Output of a DFT surrogate for materials that may not exist:

ML-r2SCAN gives amorphous ZrO<sub>2</sub> with an Ag<sub>3</sub>Mo overlayer, with 2 O/nm² at the interface (remark: a learned potential made the glass; this method failed a lab check) an effective work function of the metal on the dielectric of 4.47 eV.
ML-r2SCAN predicts that amorphous ZrO<sub>2</sub> with a crystalline Hf<sub>3</sub>MoC<sub>4</sub> overlayer (remark: a learned potential made the glass; this method failed a lab check) has an effective work function of the metal on the dielectric of 4.01 eV.
ML-r2SCAN predicts that amorphous HfO<sub>2</sub> with a Mo<sub>3</sub>Cr overlayer (remark: a learned potential made the glass; this method failed a lab check) has an effective work function of the metal on the dielectric of 3.83 eV.
ML-r2SCAN predicts that amorphous HfSiO<sub>4</sub> with a La<sub>3</sub>Ir overlayer (remark: a learned potential made the glass; this method failed a lab check) has an effective work function of the metal on the dielectric of 3.70 eV.
ML-r2SCAN predicts that crystalline Mo3VC4 on amorphous HfO2 with 2 O/nm² between them (remark: a learned potential made the glass; this method failed a lab check) has an effective work function of the metal on the dielectric of 4.18 eV.
ML-r2SCAN predicts that amorphous HfO<sub>2</sub> with a Ti<sub>3</sub>Ru overlayer (remark: a learned potential made the glass; this method failed a lab check) has an effective work function of the metal on the dielectric of 3.58 eV.
ML-r2SCAN gives crystalline HfTaN2 on amorphous HfO2 with 2 O/nm² between them (remark: a learned potential made the glass; this method failed a lab check) an effective work function of the metal on the dielectric of 4.53 eV.
ML-r2SCAN predicts that AgTl on amorphous Al2O3 (remark: a learned potential made the glass; this method failed a lab check) has an effective work function of the metal on the dielectric of 3.82 eV.